Estimates from a network trained on simulations for materials that may not exist (not calculations):

According to ML-r²SCAN, the Y–Fe exchange defect in orthorhombic YFe5B2 (Immm) (charge: 0) has an antisite pair formation energy (nearby sites) of 3.77 eV. According to ML-r²SCAN, Mg and Pd on each other's sites in YMg3Pd (P21/m) (charge: 0) has an antisite pair formation energy (nearby sites) of 0.84 eV. According to ML-r²SCAN, the Ni–Rh exchange defect in tetragonal Ni2Rh4Sn2B (I4/mmm) (charge: 0) has an antisite pair formation energy (nearby sites) of 0.12 eV. According to ML-r²SCAN, the Co–Ti exchange defect in monoclinic CoTi2O4 (C2/m) (charge: 0) has an antisite pair formation energy (nearby sites) of 1.08 eV. At the ML-r²SCAN level, Cr and Ge on each other's sites in Cr3Ge (Pm-3n) (charge: 0) shows an antisite pair formation energy (nearby sites) of 2.11 eV. At the ML-r2SCAN+rVV10 level, the Pb–S exchange defect in monoclinic BaZn3Pb7S11 (C2) (charge: 0) shows an antisite pair formation energy (nearby sites) of 3.39 eV. According to ML-r²SCAN, the Pd–Cr exchange defect in orthorhombic ZrCrPdAu (Pmmm) (charge: 0) has an antisite pair formation energy (nearby sites) of 0.16 eV. According to ML-r²SCAN, Si and W on each other's sites in W3Si (Pm-3n) (charge: 0) has an antisite pair formation energy (nearby sites) of 2.91 eV. According to ML-r²SCAN, Hf and Sr on each other's sites in SrHfO3 (I4/mcm) (charge: 0) has an antisite pair formation energy (nearby sites) of 4.71 eV. According to ML-r²SCAN, the B–H exchange defect in orthorhombic Rb2BO2(OH) (Pnma) (charge: 0) has an antisite pair formation energy (nearby sites) of 1.99 eV. At the ML-r2SCAN+rVV10 level, the Ag–Sc exchange defect in rhombohedral Li2HfSc3AgTe8 (R-3m) (charge: 0) shows an antisite pair formation energy (nearby sites) of 0.92 eV. At the ML-r²SCAN level, Al and Ge on each other's sites in La2Ge2Al (C2/c) (charge: 0) shows an antisite pair formation energy (nearby sites) of 0.52 eV.